| crystal | space group | theory | electron effective mass [m_e] |
|---|---|---|---|
| ScC3N5 | P-6 | ML-r2SCAN+rVV10 | 1.09 |
| O6RuSbY | P-31c, trigonal | ML-r2SCAN | 8.9 |